1. O5P2 (Cc): ML-r²SCAN+U static dielectric constant 5.41
2. SrCu2Se2 (P-3m1), F on Se's site: ML-r²SCAN+rVV10 with HSE06 band edges (remark: further charges may be stable) trap level Et − Ev (+1/0) 1.37 eV
3. InAs (P63mc), Mo on As's site, in the growth that favours it most: ML-r²SCAN+rVV10 with HSE06 band edges (remark: further charges may be stable) midgap formation energy 3.25 eV
4. a-Si0.88Sc0.12O1.69N0.17: an ML model of a learned potential volumetric mass density 2.42 g/cc
5. In(101) on YOF(0001) (rhombohedral oxyfluoride structure): ML-r²SCAN+rVV10 with HSE06 band edges electron injection barrier 2.67 eV
6. F (Fm-3m): ML-r2SCAN predicted band gap 3.91 eV
7. Fd-3m YPt2(111) on P4/nmm Bi2OS2(001): ML-r²SCAN+rVV10 (remark: this method failed a lab check) work of separation per unit area 2.20 J m⁻²
8. CCs5IO5 (Pmm2): ML-r²SCAN+rVV10 mh* 4.6 m₀